* Y2Cu2O5 (space group Pmmn), Mg on Cu's site: ML-r²SCAN+rVV10 with HSE06 band edges (remark: further charges may be stable) (+1/0) level relative to the valence band maximum 1.72 eV
* R-3m Bi2Te2S(0001) on R-3m Ba3P2O8(0001): ML-r²SCAN+rVV10 with HSE06 band edges valence band discontinuity ΔE_v (positive if higher in Bi2Te2S) 0.44 eV
* In0.25Ga0.75P/Si on Si0.5Ge0.5(110): ML-HSE06 + spin-orbit coupling (remark: this method failed a lab check) valence band discontinuity ΔE_v (positive if higher in In0.25Ga0.75P) -0.22 eV
* tetragonal aluminum iron copper germanide Al8Fe6CuGe (space group P4/mmm): ML-r2SCAN bare plasma frequency ω_pl 2.92 eV
* tetragonal intermetallic Ti2NbPd9 (space group P4/mmm): ML-r2SCAN bare plasma frequency ω_pl 2.61 eV
* Nd6Zr3WO18 (space group P-1): ML-r²SCAN0 high-frequency relative permittivity 4.01
* cubic potassium rubidium nickel chloride K2RbNi3Cl9 (space group P213): ML-r²SCAN+U+rVV10 predicted E_gap 3.19 eV
* β-Ga2O3(001) contacted by PdCoO2: ML-r2SCAN interface energy per unit area 0.71 J/m^2
* cubic Ba4Ge3ZrO12 (space group Im-3m): ML-HSE06 predicted E_gap 3.61 eV
* amorphous SiO2/HfO2 interface modified by an oxide layer of 75 at.% Ce and 25 at.% Eu on a cation basis: ML-r2SCAN (remark: a learned potential made the glass; this method failed a lab check; the HfO2 is largely crystalline) ΔV_th -0.465 V
* 3C-SiC(001) contacted by Nb2Se3: ML-r2SCAN interface energy per unit area 1.84 J/m^2
* β-Ga1.25Al0.75O3/β-Al1.25In0.5Ga0.25O3 heterojunction, coherently strained to (−201)-oriented β-Ga2O3: an ML model of a dielectric-dependent hybrid + spin-orbit coupling (remark: this method failed a lab check) valence band discontinuity ΔE_v (positive if higher in β-Al0.75Ga1.25O3) -0.22 eV